| Formula | Method | Remark | ΔV_T [V] |
|---|---|---|---|
| (Ba,Tl)O_x-inserted amorphous SiO₂/HfO₂ at a cation dose of 3.6×10¹⁴ cm⁻² (50% Ba, 50% Tl) | ML-r2SCAN | a learned potential made the glass; this method failed a lab check; the HfO2 is largely crystalline | -1.28 |
| amorphous SiO2/HfO2 with an oxide layer of 50% Tm and 50% Y | ML-r2SCAN | a learned potential made the glass; this method failed a lab check; the HfO2 is largely crystalline | -0.32 |
| a-SiO₂/a-HfO₂ (oxide layer: 50% Ac + 50% Pm) | ML-r2SCAN | a learned potential made the glass; this method failed a lab check; the HfO2 is largely crystalline | -0.58 |
| a-SiO₂/a-HfO₂ (oxide layer: 75% Sc + 25% Th) | ML-r2SCAN | a learned potential made the glass; this method failed a lab check; the HfO2 is largely crystalline | -0.19 |
| a-SiO₂/a-HfO₂ (oxide layer: 75% P + 25% Pa) | ML-r2SCAN | a learned potential made the glass; this method failed a lab check; the HfO2 is largely crystalline | -0.56 |
| a-SiO₂/a-HfO₂ (oxide layer: 75% Sm + 25% Tb) | ML-r2SCAN | a learned potential made the glass; this method failed a lab check; the HfO2 is largely crystalline | -0.48 |
| a-SiO₂/a-HfO₂ (oxide layer: 75% Ge + 25% Nd) | ML-r2SCAN | a learned potential made the glass; this method failed a lab check; the HfO2 is largely crystalline | -0.20 |
| a-SiO₂/a-HfO₂ (oxide layer: 75% Cs + 25% Be) | ML-r2SCAN | a learned potential made the glass; this method failed a lab check; the HfO2 is largely crystalline | -1.91 |